Surrogate-model predictions

At the ML-HSE06 level, the Ge_Cu-Cu_i complex in cuprite Cu2O shows a pair binding energy for a Fermi level at the conduction band's bottom of 0.7 eV.
At the estimated HSE06 level, the 1NN complex of Al on the Si sublattice with Sb at a site normally held by Si in α-quartz SiO2 shows a binding energy of the +1 complex of 0.31 eV.
According to surrogate HSE06, the first-neighbour pair formed by the K-on-Hf substitution and N substituting for O in monoclinic HfO2 has a Fermi-level-dependent binding energy at the conduction band's bottom of -1.11 eV.
According to ML-estimated HSE06, As on Si's site next to interstitial O in beta-Si3N4 [P63/m] has a binding energy (positive if they attract) (Fermi level at the conduction band's bottom) of -1.42 eV.
At the ML-HSE06 level, a single Be interstitial in the first coordination shell of a single F interstitial in wurtzite GaN [P63mc] shows a binding energy (positive if they attract) (Be_i(+2) + F_i(-1) → Be_i–F_i(+1)) of 1.62 eV.
According to surrogate HSE06, a phosphorus atom occupying an oxygen site next to antimony on the silicon site in orthorhombic Si2N2O has a binding energy at E_F = the valence band's top of -0.36 eV.
According to ML-predicted HSE06, the Sn_Al-N_i pair in α-Al2O3 has an energy released by the reaction Sn_Al(+1) + N_i(+2) → Sn_Al–N_i(+3) of -0.81 eV.
At the ML-predicted HSE06 level, P at an As site paired with a Sn_Ga substitution in zinc-blende GaAs shows a binding energy in the neutral charge state of 0.01 eV.
At the ML-HSE06 level, a nearest-neighbor pair of O at a La site and Ge replacing an Al atom in rhombohedral perovskite LaAlO3 shows a binding energy evaluated at the conduction band's bottom of 0.67 eV.
According to ML-HSE06, Ta substituting for Ti in the first coordination shell of the Al-on-Ti substitution in anatase TiO2 has a fixed-charge binding energy (q = +2) of 0.02 eV.
At the ML-predicted HSE06 level, a titanium atom occupying an aluminum site next to a vacancy on the arsenic site in zinc-blende AlAs shows a binding energy (positive if they attract) (Ti_Al(+1) + v_As(+1) → Ti_Al–v_As(+2)) of 0.3 eV.
According to surrogate HSE06, a single Na interstitial with an extra Cu atom between lattice sites as its nearest neighbour in diamond-cubic Ge [Fd-3m] has a pair binding energy (Cu_i(+1) + Na_i(+1) + 2 e⁻ → Cu_i–Na_i(0)) of 0.09 eV.
At the ML-predicted HSE06 level, a complex of a single Na atom replacing Ga and the Si_In substitutional defect at nearest-neighbour separation in In0.5Ga0.5As, with In and Ga in alternate (001) planes (the real alloy is mostly random) shows a binding energy of the 0 complex of 0.69 eV.
At the ML-estimated HSE06 level, Ca substituting for Zr and the W-on-Zr substitution side by side in monoclinic ZrO2 shows a pair binding energy at total charge 0 of 1.1 eV.
At the ML-predicted HSE06 level, aluminum at a silicon site next to iodine substituting for oxygen in ZrSiO4 [I41/amd] shows a defect-pair binding energy for Al_Si(-1) + I_O(+1) → Al_Si–I_O(0) of 0.84 eV.
At the estimated HSE06 level, a complex of titanium on the yttrium site and interstitial nitrogen in C-type Y2O3 shows a binding energy (attraction positive) for Ti_Y(+1) + N_i(0) → Ti_Y–N_i(+1) of 0.81 eV.
According to ML-predicted HSE06, a complex of an interstitial Cr atom and Co at an interstitial site at nearest-neighbour separation in diamond cubic Si has a binding energy (Fermi level at mid-gap) of 0.06 eV.
According to ML-HSE06, the 1NN complex of the Na-on-B substitution with La occupying one B site in BN [F-43m] has a binding energy when E_F lies at the conduction band's bottom of 0.64 eV.
According to estimated HSE06, interstitial C next to interstitial Na in bixbyite In2O3 has a binding energy of the +4 complex of -0.89 eV.
At the ML-HSE06 level, I in place of one O atom beside Hf in place of one Zn atom in wurtzite ZnO [P63mc] shows a binding energy of the complex formed via Hf_Zn(+2) + I_O(+1) + 2 e⁻ → Hf_Zn–I_O(+1) of -0.94 eV.
At the surrogate HSE06 level, the N_O-Y_Hf complex in HfZrO4 [Pc] (an ordered alloy) shows a binding energy (positive if they attract) (N_O(+5) + Y_Hf(-1) → N_O–Y_Hf(+4)) of 0.93 eV.
According to ML-estimated HSE06, O substituting for Be immediately neighbouring the Ba-on-Be substitution in wurtzite BeO [P63mc] has a binding energy of the -5 complex of 2.16 eV.
According to estimated HSE06, the H_i-K_i complex in wurtzite AlN [P63mc] has a binding energy (positive if they attract) (between neutral defects) of 4.15 eV.
According to ML-HSE06, the nearest-neighbour configuration of the Be_i defect and a single Re atom replacing Ca in cubic CaF2 has a fixed-charge binding energy for Re_Ca(-1) + Be_i(0) → Re_Ca–Be_i(-1) of 1.56 eV.
According to ML-estimated HSE06, Al substituting for Si in the first coordination shell of C at a site normally held by Hf in hafnon, HfSiO4 has a binding energy (positive if they attract) (Al_Si(-1) + C_Hf(-4) → Al_Si–C_Hf(-5)) of -0.93 eV.
At the ML-predicted HSE06 level, the Ga_Mg-Fe_i complex in rock-salt MgO shows a binding energy in the neutral charge state of 0.86 eV.
According to estimated HSE06, a complex of a Na atom occupying a Sn site and substitutional Zn on the Sn sublattice in rutile SnO2 has a binding energy of the -3 complex of 0.28 eV.
At the estimated HSE06 level, a Ba_Ga substitution paired with C on the Sb site in zinc-blende GaSb shows a Fermi-level-dependent binding energy at the valence band's top of 0.41 eV.
At the ML-HSE06 level, a pair made of a substitutional Re impurity at the W site and an interstitial vanadium atom in 2H-tungsten diselenide shows a pair binding energy (neutral pair from neutral constituents, positive = bound) of 0.84 eV.
At the estimated HSE06 level, zirconium in place of one gallium atom beside an arsenic atom occupying a zinc site in InGaZnO4 [P2/m] (an ordered alloy) shows a binding energy (positive if they attract) (Fermi level at mid-gap) of -0.65 eV.
At the ML-HSE06 level, the La_Si-V_C complex in 4H-SiC shows a binding energy (positive if they attract) (between neutral defects) of 4.67 eV.
At the ML-estimated HSE06 level, Na on Ga's site next to Nb on Ga's site in zinc-blende GaP shows a charge-conserving binding energy for Na_Ga(-2) + Nb_Ga(+1) → Na_Ga–Nb_Ga(-1) of 0.86 eV.